Approximate values from a learned model for materials that may not exist.

According to ML-DFT-HSE06, La2InVO6 (space group R-3m, #166) has a predicted band-gap energy of 2.85 eV.

At the ML-DFT-HSE06 level, Ra(IO2)2 (space group Ccce, #68) shows a predicted band-gap energy of 3.14 eV.

At the ML-DFT-HSE06 level, BaNi2Ir (space group R3m) shows a predicted band-gap energy of 0.00 eV.

According to ML-DFT-HSE06, Na3BiP2S8 (space group P212121, #19) has a predicted band-gap energy of 3.08 eV.

At the ML-DFT-HSE06 level, Cu2ZnPbO4 (space group C2/m) shows a predicted band-gap energy of 1.44 eV.

At the ML-DFT-HSE06 level, Na3Cr3TiS8 (space group R-3m, #166) shows a predicted band-gap energy of 1.82 eV.

At the ML-DFT-HSE06 level, C24H14O4 (space group P-1, #2) shows a predicted band-gap energy of 2.73 eV.

According to ML-DFT-HSE06, Cs3AlGe2O7 (space group C2/c) has a predicted band-gap energy of 5.31 eV.

According to ML-DFT-HSE06, K3CaHfCl4F5 (space group R-3c, #167) has a predicted band-gap energy of 6.92 eV.

According to ML-DFT-HSE06, AgAlOS (space group Cc) has a predicted band-gap energy of 2.46 eV.

According to ML-DFT-HSE06, HfScB8C4 (space group P4/nmm) has a predicted band-gap energy of 0.00 eV.

According to ML-G0W0 with spin-orbit coupling, Ag15Ge10Bi9P30N6 (space group I-43m, #217) has a predicted band-gap energy of 0.60 eV.

According to ML-DFT-HSE06, Y4ZnHg3Te4 (space group R-3m, #166) has a predicted band-gap energy of 0.00 eV.

At the ML-DFT-HSE06 level, NaCu3F8 (space group P-1, #2) shows a predicted band-gap energy of 1.58 eV.

According to ML-DD-r2SCANH with spin-orbit coupling, Rb2TeO4 (space group Pnma) has a predicted band-gap energy of 7.27 eV.

At the ML-PBE0 level, Ca2(O2)Cl2 (space group P-3m1, #164) shows a predicted band-gap energy of 6.06 eV.

According to ML-DFT-HSE06, CsRbCdSn (space group P21/m, #11) has a predicted band-gap energy of 0.62 eV.

According to an ML model of an optimally tuned hybrid with spin-orbit coupling, Cd4Ag2TeAs2S7 (space group P-1, #2) has a predicted band-gap energy of 2.26 eV.

According to ML-DFT-HSE06, Mg2BeS3 (space group R3m) has a predicted band-gap energy of 4.05 eV.

At the ML-DFT-HSE06 level, Ba4SrMo5O10F20 (space group P1) shows a predicted band-gap energy of 4.94 eV.

According to ML-DD-RSH-CAM with spin-orbit coupling, HgZnS2 (space group Pmc21, #26) has a predicted band-gap energy of 2.00 eV.

According to ML-DFT-HSE06, Rb4Np2S5Br6 (space group C2/m, #12) has a predicted band-gap energy of 2.15 eV.

At the ML-DFT-HSE06 level, KRb3B4OF17 (space group P-1, #2) shows a predicted band-gap energy of 3.03 eV.

At the ML-DFT-HSE06 level, Sn2P2BrClO8 (space group C2/c, #15) shows a predicted band-gap energy of 4.05 eV.